{"compound": "CaCo2Cu9 intermetallic", "space_group": "R-3m", "method": "ML-r2SCAN meta-GGA", "reflectivity for light of wavelength 450 nm [%]": 59.2}